ML-HSE06 gives MgZn7(O2)8 [R-3] a low-frequency dielectric constant of 10.
ML-r2SCAN predicts that ZnIn2O4 [P63] has a low-frequency dielectric constant of 11.
ML-r2SCAN and HSE06 gives CuCdPtO4 [Imma] a low-frequency dielectric constant of 9.
ML-r2SCAN predicts that Ba6Zn7F26 [Immm] has a low-frequency dielectric constant of 13.
ML-r2SCAN and r2SCAN+rVV10 predicts that BaB2Se4 [Cccm] has a low-frequency dielectric constant of 8.
ML-r2SCAN gives niobium oxide phosphate [C2/m] a low-frequency dielectric constant of 14.
ML-HSEsol predicts that AsGeSe [P2_1/c] has a low-frequency dielectric constant of 11.
ML-PBEsol+U predicts that monostrontium ruthenate [P6_322] has a low-frequency dielectric constant of 18.
ML-r2SCAN predicts that RaZrGe2O7 [C2] has a low-frequency dielectric constant of 13.
ML-r2SCAN predicts that Tb3GaSnO7 [P6_3] has a low-frequency dielectric constant of 17.
ML-r2SCAN predicts that CsClO4 [Pnma] has a low-frequency dielectric constant of 5.4.
ML-r2SCAN gives Li2GaAlO4 [F-43m] a low-frequency dielectric constant of 6.4.
ML-r2SCAN and r2SCAN+rVV10 predicts that KOCBr [P2_1/m] has a low-frequency dielectric constant of 5.1.
ML-PBEsol+U predicts that SrCrP2O7 [P-1] has a low-frequency dielectric constant of 8.
ML-PBEsol+U gives EuHgGeS4 [I41/a] a low-frequency dielectric constant of 15.
ML-r2SCAN+U and HSE06 predicts that MgZr2Mn2O4F10 [C2] has a low-frequency dielectric constant of 10.
ML-r2SCAN gives thorium nitride iodide [P4/nmm] a low-frequency dielectric constant of 17.
ML-r2SCAN+U and HSE06 gives Sr2CoGe2O7 [P-421m] a low-frequency dielectric constant of 9.
ML-r2SCAN gives Ga4O5 [I4_1/amd] a low-frequency dielectric constant of 16.
ML-r2SCAN predicts that LiAlO2 [I-42d] has a low-frequency dielectric constant of 6.0.
ML-r2SCAN gives Ca2LaNbO6 [Pc] a low-frequency dielectric constant of 32.
ML-r2SCAN predicts that LiAg(NO2)2 [Fdd2] has a low-frequency dielectric constant of 7.
ML-r2SCAN gives GaSnS2 [Pnma] a low-frequency dielectric constant of 17.
ML-r2SCAN predicts that Ga3BP4 [P-43m] has a low-frequency dielectric constant of 11.